Neural-network predictions for real and hypothetical materials (not simulated directly).

crystal & symmetry & functional & single-crystal elastic constant C11 [GPa] \\
\hline
Li3In(IO3)6 & P-1 & ML-DFT (r2SCAN) & 76 \\
BaSr2Sc2Se6 & I4/mmm & ML-DFT (r2SCAN) & 87 \\
Sr7Pt3 & Pnma & ML-DFT (r2SCAN) & 46 \\
Mg3Pd4In & I4/mmm & ML-DFT (r2SCAN) & 180 \\
TiNbSn & I4/mmm & ML-DFT (r2SCAN) & 153 \\
GeSb2Se6 & C2/m & ML-r²SCAN+rVV10 & 51 \\
CaGe2O5 & P-1 & ML-r²SCAN+U & 238 \\
NiPt4Ga3 & I4/mmm & ML-DFT (r2SCAN) & 291 \\